# A fitted model's guesses for possibly hypothetical materials (not simulated directly)

| crystal | space group | system | method | remark | result |
|---|---|---|---|---|---|
| Co2NiF6 | P-31m, no. 162 | Co_Ni–Ni_Co double antisite, charge: 0 | ML-r²SCAN | - | energy to exchange two nearby atoms 0.7 eV |
| crystalline MoZrC2/HfO2, with 7 O/nm² at the interface | - | - | ML-r²SCAN | a learned potential made the glass; this method failed a lab check | effective work function 4.1 eV |
| non-crystalline Te0.37Se0.34W0.29 | - | - | ML-r²SCAN | a learned potential made the glass | static dielectric constant 16 |
| CaScAgTeSe2 | Cmcm, no. 63 | - | ML-r2SCAN+rVV10 | without LO-TO splitting | highest zone-center phonon 234 cm-1 |
| V(110) bonded to C(110) (diamond structure) | - | - | ML-r2SCAN+rVV10 with HSE06 band edges | - | electron barrier 4.0 eV |
| BaAgP | P63/mmc, no. 194 | Ba antisite on the Ag site (Ba(Ag)) | ML-r2SCAN with HSE06 band edges | further charges may be stable | transition level above valence band (+1/0) 0.7 eV |
| Rh3Te2 on O-terminated diamond(001) | - | - | ML-r²SCAN | - | interface energy -1.2 J/m² |
| LiErTe2 | R-3m, no. 166 | - | ML-r²SCAN | - | bulk modulus 34 GPa |
| Sc6PtAs2I3 | C2/m | - | ML-r²SCAN | - | plasma frequency 2.0 eV |
| non-crystalline bismuth tantalum oxynitride (Bi0.85Ta0.15O0.66N0.66) | - | - | ML-r2SCAN with HSE06's shift | a learned potential made the glass; this method failed a lab check | estimated Tauc gap 2.2 eV |
| Y dissolved in Mo at 650 K | - | - | ML-r²SCAN | - | free energy of segregation to grain boundaries -1.4 eV |
| VMoAlC | P-3m1, no. 164 | - | ML-r²SCAN | - | resistivity at 300 K 25 μΩ cm |
| Fe3Ca/ZrO2 | - | - | ML-r²SCAN | a learned potential made the glass; this method failed a lab check | effective work function 3.5 eV |
| amorphous Sc36S34Y30 oxide | - | - | ML-HSE | a learned potential made the glass | estimated gap with tail states 5.5 eV |
| KAgI2 (potassium diiodoargentate) | C2, no. 5 | - | ML-r2SCAN+rVV10 | - | shear modulus 5 GPa |
| HfPt3 on top of CdSe(10-10) | - | - | ML-r²SCAN | - | interface energy 1.2 J/m² |